To the reader: each result here is what a machine-learned model estimates the named functional would give, not a calculation or measurement. Some random noise has been added.

Property: binding energy for neutral pair from neutral constituents (positive means attraction); system: an interstitial Co atom adjacent to Zr incorporated on the Si sublattice in HfO4Si (#141); ML-estimated HSE06 value: 1.01 eV.
The ML-estimated HSE06 value of the pair dissociation energy (energy needed to split the neutral pair into isolated neutral defects) for Cu substituting for W with the Sc adatom as its nearest neighbour in 1L-WSe$_2$ is 4.9 eV.
With ML-estimated HSE06, the binding energy (positive if they attract) (between neutral defects) for a vacancy on the oxygen sublattice next to a lithium substitutional on lanthanum in hexagonal La2O3 (P-3m1) is about 5.3 eV.
The ML-estimated HSE06 result for the binding energy Eb (positive = bound) for neutral defects of an As–H defect pair (As_{O}–H_{O}) in anatase TiO2 (I41/amd) is about -0.08 eV.
The ML-estimated HSE06 pair binding energy for neutral defects (> 0 is attractive) for the Au-Ba pair (Au_Ga–Ba_Ga) in CuAu-type In₀.₅Ga₀.₅As (chemically ordered alloy) is 0.2 eV.
ML-estimated HSE06 | Cl on N's site next to interstitial O in wurtzite AlN (P63mc) | binding energy (neutral defects, positive if bound) | 3.4 eV
If ML-estimated HSE06 is used for a defect pair of a F interstitial and a Cl interstitial in h-boron nitride (P6_3/mmc), the resulting Eb (neutral pair from neutral constituents, > 0 is attractive) is 1.51 eV.
We consider the complex formed by Fe at an interstitial site and Ta at an interstitial site in ceria (CeO2), for which the ML-estimated HSE06 pair binding energy (neutral defects, energy released on pairing) is 0.4 eV.
Q: What is the ML-estimated HSE06 E_bind for neutral defects (energy released on pairing) for interstitial Cr next to interstitial O in 2H-WSe2 (P63/mmc)? A: 1.6 eV.
For an extra Fe atom on the monolayer in the first coordination shell of an adsorbed Cr atom in 1L-MoSe$_2$, the ML-estimated HSE06 neutral binding energy (referenced to the two isolated neutral defects, positive if pairing is favoured) is 2.2 eV.
For the binding energy (positive if they attract) (between neutral defects) for Bi on In's site next to Zr on In's site in CuAu-I ordered InGaAs2 (P-4m2, an ordered alloy), the ML-estimated HSE06 value is about 0.4 eV.
